Surrogate-model predictions

We ran ML-estimated DFT-HSE06 on the complex formed by Be substituting for Si and Mg substituting for Si in alpha-quartz SiO$_{2}$ and found that its association energy (($\mathrm{Be_{Si}}$–$\mathrm{Mg_{Si}}$)$^{4-}$ formed from $\mathrm{Be_{Si}}^{2-}$ + $\mathrm{Mg_{Si}}^{2-}$, positive if bound) is -2.76 eV. We ran surrogate DFT-HSE06 on In on Ge's site next to interstitial Co in diamond-cubic Ge in Fd-3m and found that its association energy (E$_{F}$ = E$_{v}$ + E$_{g}$/2, positive if bound) is 0.38 eV. We ran ML-estimated DFT-HSE06 on the complex formed by Mg substituting for Zn and Mn substituting for Zn in ZnTe in F$\bar{4}$3m, No. 216 and found that its association energy (n-type limit, E$_{F}$ = E$_{c}$, positive if bound) is 0.08 eV. When Mg on Hf's site next to Te on O's site in monoclinic HfO2 in P21/c is calculated with estimated DFT-HSE06, the association energy (($\mathrm{Mg_{Hf}}$–$\mathrm{Te_{O}}$)$^{6+}$ formed from $\mathrm{Mg_{Hf}}^{0}$ + $\mathrm{Te_{O}}^{6+}$, positive if bound) is 3.78 eV. We ran ML-DFT-HSE06 on the complex formed by C substituting for O and F substituting for O in wurtzite ZnO in P6$_{3}$mc, No. 186 and found that its association energy (($\mathrm{C_{O}}$–$\mathrm{F_{O}}$)$^{1+}$ formed from $\mathrm{C_{O}}^{0}$ + $\mathrm{F_{O}}^{1+}$, positive if bound) is 0.12 eV. When Nb on Ga's site next to Nb on Ga's site in wurtzite GaN in P63mc is calculated with ML-DFT-HSE06, the association energy (($\mathrm{Nb_{Ga}}$–$\mathrm{Nb_{Ga}}$)$^{2+}$ formed from $\mathrm{Nb_{Ga}}^{1+}$ + $\mathrm{Nb_{Ga}}^{1+}$, positive if bound) is 0.22 eV. When the complex formed by C substituting for O and Fe substituting for Ga in β-Ga$_{2}$O$_{3}$ in C2/m, No. 12 is calculated with ML-estimated DFT-HSE06, the association energy (($\mathrm{C_{O}}$–$\mathrm{Fe_{Ga}}$)$^{4+}$ formed from $\mathrm{C_{O}}^{4+}$ + $\mathrm{Fe_{Ga}}^{0}$, positive if bound) is -0.02 eV. We ran estimated DFT-HSE06 on interstitial Fe next to interstitial O in diamond cubic Si in Fd-3m and found that its association energy (p-type limit, E$_{F}$ = E$_{v}$, positive if bound) is 0.44 eV. We ran ML-estimated DFT-HSE06 on the complex formed by Y substituting for Hf and Zn substituting for Hf in HfSiO$_{4}$ in I4$_{1}$/amd, No. 141 and found that its association energy (($\mathrm{Y_{Hf}}$–$\mathrm{Zn_{Hf}}$)$^{1-}$ formed from $\mathrm{Y_{Hf}}^{1-}$ + $\mathrm{Zn_{Hf}}^{0}$, positive if bound) is 0.3 eV. When the complex formed by Cl substituting for As and an interstitial Li atom in zinc-blende GaAs in F$\bar{4}$3m, No. 216 is calculated with ML-predicted DFT-HSE06, the association energy (p-type limit, E$_{F}$ = E$_{v}$, positive if bound) is -0.62 eV. We ran ML-estimated DFT-HSE06 on the complex formed by Be substituting for Sc and an interstitial C atom in cubic Sc$_{2}$O$_{3}$ in Ia$\bar{3}$, No. 206 and found that its association energy (neutral pair from neutral constituents, positive if bound) is 4.17 eV. We ran ML-DFT-HSE06 on the complex formed by Co substituting for C and Ge substituting for Si in 4H-SiC and found that its association energy (n-type limit, E$_{F}$ = E$_{c}$, positive if bound) is 0.06 eV. We ran estimated DFT-HSE06 on the complex formed by Ti substituting for Zr and an interstitial Co atom in monoclinic ZrO$_{2}$ in P2$_{1}$/c, No. 14 and found that its association energy (neutral pair from neutral constituents, positive if bound) is 0.9 eV. When the complex formed by C substituting for O and an interstitial Co atom in A-La$_{2}$O$_{3}$ is calculated with estimated DFT-HSE06, the association energy (neutral pair from neutral constituents, positive if bound) is 2 eV. We ran ML-estimated DFT-HSE06 on the complex formed by Si substituting for Al and Ta substituting for Al in wurtzite AlN and found that its association energy (($\mathrm{Si_{Al}}$–$\mathrm{Ta_{Al}}$)$^{2+}$ formed from $\mathrm{Si_{Al}}^{1+}$ + $\mathrm{Ta_{Al}}^{1+}$, positive if bound) is -0.38 eV. We ran surrogate DFT-HSE06 on the complex formed by B substituting for Ge and F substituting for Si in zinc-blende Si$_{0.5}$Ge$_{0.5}$ (ordered alloy) and found that its association energy (($\mathrm{B_{Ge}}$–$\mathrm{F_{Si}}$)$^{1+}$ formed from $\mathrm{B_{Ge}}^{1-}$ + $\mathrm{F_{Si}}^{2+}$, positive if bound) is 0.98 eV.